Task: estimate the ML model of the study of adsorption in HSE06 (starting from r2SCAN's structures) result for the (010) facet of Cr9C7N2 (Amm2, no. 38).
Answer: DFT-HSE06 adsorption energy of atomic chlorine -2.03 eV

Q: What does ML-RPBE give for the (103) facet of BaMg5Pt2 (Immm, no. 71)?
A: The DFT-RPBE adsorption energy E_ads of H is -0.26 eV.

Q: What does ML-RPBE give for the (001) facet of WTc2O7 (I-4m2, no. 119)?
A: The DFT-RPBE adsorption energy E_ads of C is 3.52 eV.

Task: estimate the ML-RPBE result for the (001) surface of TiWB2 (Amm2).
Answer: RPBE-calculated adsorption energy E_ads for OH -1.58 eV

Task: estimate the ML-RPBE result for the (001) facet of TiTa2Ru (Cmmm, no. 65).
Answer: DFT-RPBE adsorption energy E_ads of H -0.92 eV

Q: What does an ML model of the study of adsorption in HSE06 (starting from r2SCAN+rVV10's structures) give for the (103) facet of ZrIr2Bi2 (I4/mmm, no. 139)?
A: The DFT-HSE06 adsorption energy of atomic sulfur is -1.42 eV.

Q: What does ML-RPBE give for the (011) facet of Ta9Al9Cu4Sn6Ge2 (P1, no. 1)?
A: The DFT-RPBE adsorption energy E_ads of N is -1.38 eV.

Task: estimate the ML-RPBE result for the (111) facet of PdAu3Ge8 (Pm-3m, no. 221).
Answer: DFT-RPBE adsorption energy E_ads of H 0.21 eV

Task: estimate the ML-r2SCAN result for the (10-10) facet of TiCoC2 (P63/mmc, no. 194).
Answer: r²SCAN adsorption energy of H -0.54 eV

Task: estimate the ML-RPBE result for the (130) facet of Nb3PN (Cmcm, no. 63).
Answer: DFT-RPBE adsorption energy E_ads of H -0.76 eV

Q: What does ML-r2SCAN give for the (001) surface of Rb2NbIn2PbSe7 (P41212)?
A: The r²SCAN adsorption energy of C is 4.48 eV.

Task: estimate the ML-r2SCAN result for the (110) surface of PbSnO3 (I4/m).
Answer: r²SCAN adsorption energy of H 0.26 eV

Task: estimate the ML-r2SCAN result for the (20-1) facet of NaAgSnS3 (Cc, no. 9).
Answer: NH3 adsorption energy (r2SCAN) -1.01 eV

Q: What does an ML model of the study of adsorption in HSE06+D4 (starting from r2SCAN's structures) give for the (301) surface of Na2HfS3 (C2/c)?
A: The energy change on sulfur adsorption using the HSE06 hybrid functional with Grimme's D4 dispersion is 0.36 eV.

Task: estimate the ML model of the study of adsorption in HSE06 (starting from r2SCAN+rVV10's structures) result for the (114) facet of Pd5Cu2Ga (P4/mmm, no. 123).
Answer: DFT-HSE06 adsorption energy of atomic oxygen 1.32 eV

Q: What does an ML model of the study of adsorption in HSE06+D4 (starting from r2SCAN's structures) give for the (310) facet of LiNiU2S5 (Cmc21, no. 36)?
A: The energy change on hydrogen adsorption using the HSE06 hybrid functional with Grimme's D4 dispersion is -0.41 eV.